α-Ga (111)/tetragonal AgTaF<sub>6</sub> (001) interface by ML-r2SCAN+rVV10 with HSE06 band edges (remark: this method failed a lab check) => electron barrier 1.88 eV
TaN (10-10) [P-62m]/ferroelectric orthorhombic ZrO<sub>2</sub> (100) interface by ML-r2SCAN+rVV10 with HSE06 band edges (remark: this method failed a lab check) => electron barrier 1.34 eV
monoclinic ZrTe<sub>3</sub> (10-1)/monoclinic Zn<sub>3</sub>Mo<sub>2</sub>O<sub>9</sub> (001) interface by ML-r2SCAN+rVV10 with HSE06 band edges (remark: this method failed a lab check) => electron barrier 1.65 eV
P-3m1 Ta2C(0001) on Cc Cu2SiS3(010) by ML-r2SCAN+rVV10 with HSE06 band edges (remark: this method failed a lab check) => electron barrier 1.20 eV
orthorhombic Cu<sub>3</sub>Sn (100)/ferroelectric orthorhombic ZrO<sub>2</sub> (110) interface by ML-r2SCAN+rVV10 with HSE06 band edges (remark: this method failed a lab check) => electron barrier 1.96 eV
P42/mnm TaO2(100) on Pnma SrCaGe(101) by ML-r2SCAN+rVV10 with HSE06 band edges (remark: this method failed a lab check) => electron barrier 0.53 eV
hexagonal Ti (10-10)/orthorhombic BeSiN<sub>2</sub> (100) interface by ML-r2SCAN+rVV10 with HSE06 band edges (remark: this method failed a lab check) => electron barrier 3.03 eV
P63/mmc V2GaC(0001) on P-3m1 CaMg2N2(0001) by ML-r2SCAN+rVV10 with HSE06 band edges (remark: this method failed a lab check) => electron barrier 1.83 eV
fcc Rh (100)/monoclinic YTaO<sub>4</sub> (001) interface, fit 3 by ML-r2SCAN+rVV10 with HSE06 band edges (remark: this method failed a lab check) => electron barrier 1.85 eV
WC-type MoP (0001)/tetragonal Cu<sub>2</sub>CdSiTe<sub>4</sub> (001) interface by ML-r2SCAN+rVV10 with HSE06 band edges (remark: this method failed a lab check) => electron barrier 0.73 eV
P63/mmc Hf(10-10) on Cmc21 Si2N2O(100) by ML-r2SCAN+rVV10 with HSE06 band edges (remark: this method failed a lab check) => electron barrier 3.19 eV
P41212 Ti5Si4(001) on P-31m CaSb2O6(10-12) by ML-r2SCAN+rVV10 with HSE06 band edges (remark: this method failed a lab check) => electron barrier 0.31 eV